# Surrogate-model predictions (not first-principles results)

ML-DFT-r2SCAN run on Mn3Fe6B8Te4 (011) surface (Amm2) finished: γ_surf = 0.66 J/m2
ML-DFT-r2SCAN run on SrSi2 (strontium disilicide) (P-3m1), (01-11) surface finished: γ_surf = 0.61 J/m2
ML-DFT-r2SCAN run on HfZrTa2Si2 (110) surface (I4mm) finished: γ_surf = 2.39 J/m2
ML-DFT-r2SCAN run on Zr3AlW4C4 (0001) surface (P-3m1) finished: γ_surf = 2.35 J/m2
ML-DFT-r2SCAN run on TiMnCo4Nb2 (102) surface (I41/amd) finished: γ_surf = 2.70 J/m2
ML-DFT-r2SCAN run on RbAlTe2 (110) surface (I4/mcm) finished: γ_surf = 0.22 J/m2
ML-DFT-r2SCAN run on ScV4N4 (Cmmm), (021) surface finished: γ_surf = 1.94 J/m2
ML-DFT-r2SCAN run on Pd2ZnNb (P21/m), (001) surface finished: γ_surf = 1.47 J/m2